These calculated values have been blurred a little, so none is exact

We ran approximate r2SCAN meta-GGA on In-vacancy-assisted migration of In-site Zr in diindium trioxide (Ia-3) (bixbyite, charge state -2) and found that its energy barrier for three-dimensional migration is 2.52 eV.
We ran approximate r2SCAN meta-GGA on Ti diffusing interstitially in zirconium(IV) oxide (P21/c) (monoclinic, charge state +4) and found that its [1 0 1] migration barrier is 2.15 eV.
We ran approximate r2SCAN meta-GGA on O diffusing interstitially in gallium monophosphide (F-43m) (zinc-blende, charge state 0) and found that its energy barrier for three-dimensional migration is 2.42 eV.
When Cl diffusing interstitially in titanium(IV) oxide (P42/mnm) (rutile, charge state +1) is calculated with approximate HSE06 hybrid DFT, the [0 0 1] migration barrier is 0.84 eV.
When N diffusing interstitially in metallic silver (Fm-3m) (fcc) is calculated with approximate r2SCAN meta-GGA, the energy barrier for three-dimensional migration is 0.84 eV.
We ran approximate HSE06 hybrid DFT on Na diffusing interstitially in carbon (Fd-3m) (diamond-cubic, charge state +1) and found that its energy barrier for three-dimensional migration is 2.05 eV.
We ran approximate r2SCAN meta-GGA on Hf migration by the interstitial mechanism in Al2O3 (R-3c) (corundum, charge +4) (remark: 1 of the search's elastic bands or relaxations gave no result, which could hide a lower path) and found that its energy barrier for three-dimensional migration is 4.95 eV.
When In migration by the interstitial mechanism in GeO2 (P42/mnm) (rutile, charge +3) is calculated with approximate HSE06 hybrid DFT (remark: In r2SCAN a form with the displaced host atom further from the guest, or the host further rearranged, lies up to 0.5 eV below the lowest compact form), the [0 0 1] migration barrier is 0.71 eV.
We ran approximate HSE06 hybrid DFT on Cd migration by the vacancy mechanism in ZnTe (F-43m) (zinc-blende, on Zn's site, paired with a vacancy of Zn, charge -2) and found that its energy barrier for three-dimensional migration is 1.36 eV.
When F migration by the vacancy mechanism in GaN (P63mc) (wurtzite, on N's site, paired with a vacancy of N, charge +3) is calculated with approximate r2SCAN meta-GGA (remark: The guest and the vacancy have formal charges of one sign, so they may repel, and be kept together only by the definition), the energy barrier for migration within the (0 0 1) plane is 3.58 eV.